Estimated by a model fitted to DFT

| crystal | symmetry | system | method | result |
|---|---|---|---|---|
| alpha-Al2O3 | R-3c | Fe_Al-P_Al | ML-hybrid DFT (HSE06) | E_b for Fe_Al• + P_Al•• ⇌ (Fe_Al–P_Al)••• (isolated defects minus complex) -0.66 eV |
| α-quartz SiO2 | P3221 | interstitial O next to interstitial vanadium (V, which isn't a vacancy) | surrogate hybrid DFT (HSE06) | E_b for O_i′′ + vanadium_i• ⇌ (O_i–vanadium_i)′ (isolated defects minus complex) 3.39 eV |
| beta-Ga2O3 | - | Ge_Ga-Ta_Ga | estimated hybrid DFT (HSE06) | E_b for neutral pair from neutral constituents (isolated defects minus complex) 0.04 eV |
| wurtzite AlN | - | I_N-Sc_Al | ML-estimated hybrid DFT (HSE06) | E_b for neutral pair from neutral constituents (isolated defects minus complex) 0.5 eV |
| Si-I | - | Sb_Si-Cr_i | ML-hybrid DFT (HSE06) | E_b for neutral pair from neutral constituents (isolated defects minus complex) 0.08 eV |
| bixbyite In2O3 | - | Ca_In-Hf_In | ML-hybrid DFT (HSE06) | E_b for Fermi level at the host's own trapped hole's level (isolated defects minus complex) 0.01 eV |
| 4H-SiC | P63mc | As on Si's site next to interstitial Cu | ML-hybrid DFT (HSE06) | E_b for Fermi energy at the conduction band edge (isolated defects minus complex) 0.69 eV |
| monoclinic ZrO2 | P21/c | Al on Zr's site next to C on Zr's site | ML-estimated hybrid DFT (HSE06) | E_b for Al_Zr× + C_Zr× ⇌ (Al_Zr–C_Zr)× (isolated defects minus complex) 0.98 eV |
| polar orthorhombic HfO2 | Pca21 | Al_Hf-Sr_Hf | estimated hybrid DFT (HSE06) | E_b for Al_Hf× + Sr_Hf× ⇌ (Al_Hf–Sr_Hf)× (isolated defects minus complex) 1.45 eV |
| 2H-MoS2 | P63/mmc | vacancy of S next to interstitial Co | surrogate hybrid DFT (HSE06) | E_b for v_S′ + Co_i• ⇌ (v_S–Co_i)× (isolated defects minus complex) 1.21 eV |
| InGaZnO4 | P2/m | Al on Ga's site next to Be on In's site, an ordered alloy | ML-predicted hybrid DFT (HSE06) | E_b for Al_Ga× + Be_In× ⇌ (Al_Ga–Be_In)× (isolated defects minus complex) 0.03 eV |
| wurtzite GaN | P63mc | v_N-C_i | ML-estimated hybrid DFT (HSE06) | E_b for v_N• + C_i× ⇌ (v_N–C_i)• (isolated defects minus complex) 2.03 eV |
| beta-Si3N4 | P63/m | Na on Si's site next to P on Si's site | surrogate hybrid DFT (HSE06) | E_b for neutral pair from neutral constituents (isolated defects minus complex) 5.08 eV |
| α-Ge | - | Mn_i-O_i | surrogate hybrid DFT (HSE06) | E_b for neutral pair from neutral constituents (isolated defects minus complex) 0.53 eV |
| alpha-quartz GeO2 | P3121 | Cu on Ge's site next to interstitial H | estimated hybrid DFT (HSE06) | E_b for Cu_Ge′′′ + H_i• ⇌ (Cu_Ge–H_i)′′ (isolated defects minus complex) 3.4 eV |
| zinc-blende Si0.5Ge0.5 | - | Bi_Ge-Nb_Ge, an ordered alloy | surrogate hybrid DFT (HSE06) | E_b for Bi_Ge• + Nb_Ge′ ⇌ (Bi_Ge–Nb_Ge)× (isolated defects minus complex) 0.42 eV |